Estimated by a model fitted to DFT

Compound; Space group; Case; Functional; Remark; Result
β-Ga₂O₃; -; complex of substitutional Li on the Ga site and substitutional P on the O site; estimated DFT-HSE06; shallow levels aren't counted; (-/2-) level relative to the valence band maximum 3.52 eV
o-HfO₂; No. 29; complex of substitutional Be on the Hf site and substitutional Ca on the Hf site; ML-estimated DFT-HSE06; shallow levels aren't counted; (+/0) level relative to the valence band maximum 0.78 eV
wurtzite ZnO; P63mc; Be on Zn's site next to Si on O's site; ML-estimated DFT-HSE06; shallow levels aren't counted; (4+/2+) level relative to the valence band maximum 0.67 eV